Machine-learning estimates for known or invented materials

Task: estimate the ML-r2SCAN+rVV10 result for amorphous As52Te41Se7 (remark: a learned potential made the glass).
Answer: energy of formation from the elements 0.11 eV atom⁻¹